Neural-network predictions for real and hypothetical materials:

When ScSbO$_4$ (space group I4$_1$md, #109) is calculated with ML-r2SCAN (remark: without LO-TO splitting), the ω$_{max}$(Γ) is 779 cm^-1.